# Predictions of a model fitted to DFT for real and hypothetical materials (not simulated directly)

crystal & space group & method & result \\
\hline
H$_{7}$Si$_{14}$C$_{14}$O$_{3}$ & #148 & ML-r2SCAN & ΔE$_{f}$ -0.58 eV atom⁻¹ \\
Ta$_{3}$In$_{2}$N (103) surface & #70 & ML-BEEF-vdW, on RPBE's structures & E$_{ads}$(H) from BEEF-vdW -0.74 eV \\
Au(001) on NaF(110) (rock salt structure) & - & ML-r2SCAN+rVV10 with HSE06 band edges & Schottky barrier to the conduction band 4.48 eV \\
SrLa$_{2}$TeO$_{7}$ & #14 & ML-r2SCAN & ε$_{∞}$ (r2SCAN) 3.85 \\